Estimates, from a fitted model

For each compound: ML-estimated volume per atom [Å³ per atom]; ML-estimated total thermal conductivity [W/(m K)]
Ce₁₀Cu₅Br₄ | 27.4 2.1
AlSb₀.₅As₀.₅ | 25.6 23
BaSi₂SnS₆ | 24.3 0.76
Sr₂Li₁₂Mg₂As₂O₁₅ | 10.45 2.0
NaHoP₄S₁₂ | 24.1 1.3
Li₄AlSbS₆ | 20.5 1.8
CoCu5Si | 11.70 46
Ca₂Pd₃O₈ (#12) | 12.63 6.9
Ge₀.₉₇P₀.₀₃ | 22.7 11
ErHMoO₅ | 12.03 1.9
Ag3Ga7 | 17.91 44
HfIr (#221) | 17.18 41
Ho2Ir3W2 | 17.99 11
Eu5V3Cr6O7 | 14.13 4.4
NbH₈N₂OCl₅ | 14.22 1.1
P₃Co₂ | 12.80 10